| compound | symmetry | functional | formation energy per atom including spin-orbit coupling [eV/atom] |
|---|---|---|---|
| monoclinic Mg7CdTe7S | P2 | ML-r²SCAN+rVV10 | -1.0 |
| orthorhombic Sr5Sn | Cmmm | ML-r2SCAN meta-GGA | -0.3 |
| monoclinic Y2Mg3Ag2 | C2/m | ML-r2SCAN meta-GGA | -0.3 |
| orthorhombic CsNaNbOF5 | Pbcn | ML-r2SCAN meta-GGA | -3.3 |
| rhombohedral Sr2AlSi | R3m | ML-r²SCAN+rVV10 | -0.4 |
| triclinic Sr3GePb2I2Cl10 | P-1 | ML-r²SCAN+rVV10 | -1.9 |
| Zr2Mo2C5 | P4/mmm | ML-r2SCAN meta-GGA | -0.3 |
| orthorhombic Rh3Se2 | Cmcm | ML-r2SCAN meta-GGA | -0.3 |
| triclinic RbGeTaTe5 | P-1 | ML-r²SCAN+rVV10 | -0.5 |
| La2GaSn2 | C2/m | ML-r2SCAN meta-GGA | -0.8 |
| orthorhombic ScOs4B4 | Pmmm | ML-r2SCAN meta-GGA | -0.4 |
| monoclinic PdAg6Al5 | C2/m | ML-r2SCAN meta-GGA | -0.1 |